Estimates, from a fitted model

# ML-estimated highest optical phonon frequency [cm⁻¹]; ML-estimated energy of formation [eV per atom]; ML-estimated melting point [kelvin]; ML-estimated average volume per atom [Å^3]; ML-estimated thermal conductivity [W/mK]
Hf3SiO8 = 896 -3.67 2297 10.72 4.6
K3SrGa4SnH13 = 1597 -0.27 617 16.40 1.3
Mg$_{2}$SnSe$_{4}$ = 301 -1.01 1243 25.0 1.3
Ba$_{3}$In$_{2}$Cl$_{12}$ = 296 -2.23 944 27.9 0.78
CuS$_{2}$Cl = 429 -0.35 534 21.4 1.9
LiAuC$_{3}$N$_{3}$ = 2413 0.19 530 16.82 2.5
Mg$_{2}$Zn$_{2}$ClF$_{7}$ = 584 -3.09 1203 12.58 2.7
O$_{4}$SiV = 1044 -2.78 1679 10.44 6.0
Sr$_{2}$SiS$_{4}$ = 550 -1.84 1597 24.4 1.2
Se$_{0.9}$S$_{0.1}$ = 366 0.01 467 27.1 1.1
BaTe$_{3}$O$_{8}$ = 773 -1.59 1179 14.08 1.8
PdZnO$_{2}$ = 621 -1.16 1576 11.50 13
VCdSe$_{3}$ = 302 -0.67 1143 22.7 0.8
Ti$_{2}$H$_{2}$O$_{3}$ (R$\bar{3}$) = 1560 -2.15 1332 8.85 3.2
LiAg(CN)$_{2}$ = 2213 0.08 501 16.72 1.6
Ta$_{2}$Mn$_{4}$S$_{9}$ = 397 -1.07 1519 19.36 2.0